Machine-learning estimates, not calculations

Formula & System & Theory & Remark & Result \\
\hline
Hf0.5Zr0.5O2 in hafnia's polar orthorhombic form, with Hf and Zr in alternate (001) planes & Ba on Hf's site next to a vacancy of Hf & ML-estimated HSE06 & shallow levels aren't counted & transition level above valence band (-1/-2) 1.78 eV \\
rock-salt MgO & complex of a P_O substitution and Sc in place of one Mg atom & ML-estimated HSE06 & shallow levels aren't counted & thermodynamic charge transition level (+6/+4) from the valence band 0.16 eV \\
zircon-type HfSiO4 & C in place of one O atom next to Na in place of one Si atom & ML-HSE06 & shallow levels aren't counted & ε(+5/+3) measured down from the conduction band edge 5.47 eV \\
alpha-quartz SiO2 & Cd_Si-N_O complex & ML-HSE06 & shallow levels aren't counted & 0/-1 charge-state transition energy above the VBM 2.63 eV \\